Throughout this document, values are a machine-learned model's estimates of what the named functional would produce, not calculations or measurements. Some random noise has been added.

The ML-predicted DFT-HSE06 value of the binding energy (positive if they attract) (between neutral defects) for a defect pair of a Pt dopant on a Ge site and a vanadium interstitial defect in zinc-blende SiGe (ordered alloy phase) is 1.9 eV.
The entry for an Ag_i-Au_Ge pair in Ge records the ML-predicted DFT-HSE06 E_bind (positive = bound) for neutral pair from neutral constituents as 1.1 eV.
In ML-predicted DFT-r2SCAN, the interfacial dopant segregation energy associated with vanadium at an interstitial site at the Ge (001) face beneath a layer of Sc (remark: an idealized interface) is about -1.7 eV.
The interstitial detachment energy (cost of moving the added interstitial far from the cluster, all species neutral) for scandium at an interstitial site attached to a vacancy with three Se on neighbouring lattice sites in diamond cubic Si (Fd-3m), according to ML-predicted DFT-HSE06, is 2.03 eV.
The short answer is that the ML-predicted DFT-r2SCAN relaxed separation work for an interface holding carbon at 8.8 atoms per nm² between Ru (0001) and Ga-ended Ti2GaC (0001) (remark: not checked against measurements) is about 2.65 J/m².
